Neural-network predictions for real and hypothetical materials (not simulated directly):

ML-HSE06 + spin-orbit coupling gives the In0.1875Ga0.8125As0.5625P0.4375/AlGaAs (Al fraction 0.6875) heterojunction grown on GaAs(001) (remark: this method failed a lab check) a hole barrier from the first layer into the second of 0.22 eV.

ML-DFT (r2SCAN) predicts that the HfAg/a-Al2O3 interface, with 2 O/nm² at the interface (remark: a learned potential made the glass) has a unrelaxed work of separation of 2.48 J/m².

ML-r²SCAN+rVV10 predicts that Ta16Sn3GeSb2As2 [P4mm] has a shear modulus of 59 GPa.

ML-r²SCAN+rVV10 with HSE06 band edges gives P63/mmc C(0001) on I4/mmm Ba2SnO4(001) (remark: this method failed a lab check) an electron barrier of 3.52 eV.

ML-DFT (r2SCAN) gives Ti3Re2Sn [P4/mmm] a plasma frequency of 3.45 eV.

ML-DFT (r2SCAN) predicts that ZrZn8Ag8Hg3 [P1] has a plasma frequency of 4.31 eV.

an ML model of a learned potential gives amorphous Y67Ge33 oxide a density of 4.72 g/cm³.

ML-r²SCAN+rVV10 predicts that a-Ta-Bi-Hf-Si-O (cation ratio Ta:Bi:Hf:Si = 75:12:7:6) (remark: a learned potential made the glass) has a density of 7.52 g/cm³.

ML-r²SCAN+rVV10 gives SF2 [C2] (at 300 K) an isotopically pure lattice thermal conductivity of 1.42 W/(m K).

ML-HSE06 + spin-orbit coupling gives the InGaP (In fraction 0.6875)/InGaAs (In fraction 0.625) heterojunction grown on InP(001) (remark: this method failed a lab check) an electron barrier from the first layer into the second of -0.46 eV.

ML-hybrid DFT (HSE06) gives BaTi4Ga2N8 [Cmcm] an electronic permittivity of 8.2.

ML-DFT (r2SCAN) gives Ba3CaLa2P2O12 [Pc] a mean lattice thermal conductivity with one isotope of each element at 300 K by the Boltzmann equation in r2SCAN of 1.29 W/(m K).

ML-r²SCAN+U gives TiNbO4 [C2/m] a hole mass of 4.7 m_e.

ML-r²SCAN with HSE06's shift predicts that a-Nb-Hf-W-O (cation ratio Nb:Hf:W = 54:25:21) (remark: a learned potential made the glass; this method failed a lab check) has an estimated Tauc gap of 4.13 eV.

ML-r²SCAN+rVV10 predicts that a-Te-Ge-Si (41 at.% Ge and 16 at.% Si, balance Te) (remark: a learned potential made the glass) has a Young's modulus of 35.3 GPa.

ML-r²SCAN with HSE06's shift predicts that a-B-Mg-O (cation ratio B:Mg = 69:31) (remark: a learned potential made the glass; this method failed a lab check) has an estimated Tauc gap of 6.95 eV.

ML-hybrid DFT (HSE06) gives Ti4CuTe4 [I4/m] an estimated band gap of 0.00 eV.

ML-DFT (r2SCAN) predicts that Hf2Ir3Ag [P-3m1] has a plasma frequency of 2.15 eV.

ML-HSE06 + spin-orbit coupling gives the AlAsP (P fraction 0.8125)/AlP heterojunction grown on Ge(110) (remark: this method failed a lab check) a hole barrier from the first layer into the second of 0.09 eV.

ML-DD-RSH-CAM predicts that S vacancy in Mg8Al4C4S9 [Ima2] (remark: further charges may be stable) has a transition level above valence band (+1/0) of 1.87 eV.

ML-r²SCAN, quasi-harmonic to first order gives Hf5Sb2 [P321] a mean linear thermal expansion at 300 K by r2SCAN of 8.6 10⁻⁶/K.

ML-r²SCAN+rVV10 with HSE06 band edges gives monolayer BiOI on Sn(100) (remark: this method failed a lab check) an electron barrier of -0.34 eV.

ML-r²SCAN+rVV10 gives Sb(0001) on a ZrO2(001) (baddeleyite structure) substrate (remark: this method failed a lab check) a work of separation of 0.41 J/m².

ML-r²SCAN+rVV10 with HSE06 band edges gives V(110) on an Al2SiO5(101) (andalusite type) substrate an electron barrier of 2.44 eV.

ML-DFT (r2SCAN) gives a (010)-oriented surface of NaLi2NbS4 [Ama2] an ionization potential of 5.98 eV.

ML-DFT (r2SCAN) gives a (100)-oriented surface of Sc4AuCSb [Cmcm] a surface energy of 1.17 J/m².

ML-DFT-LDA gives Ni3Pt4C [I4/mmm] a shear modulus of 78 GPa.

ML-HSE06+D3 gives a neutral S vacancy in LiIn3As2S2 [P-4m2] (S-rich) a formation energy of 3.01 eV.

ML-DFT (r2SCAN) gives Sc3Ba2FeZn3 [P-62m] a plasma frequency of 2.04 eV.

ML-DFT (r2SCAN) predicts that Cd2HgGeTe4 [I-4] (temperature: 300) has a mean lattice thermal conductivity with one isotope of each element at 300 K by the Boltzmann equation in r2SCAN of 0.68 W/(m K).

ML-DFT (r2SCAN) predicts that a (111)-oriented surface of SrN [F-43m] has an adsorption energy of COOH by r2SCAN of -2.21 eV.

ML-DFT (r2SCAN) gives Ra/Au site exchange in RaAu [Pnma] (charge: 0) an energy to exchange two nearby atoms of 3.11 eV.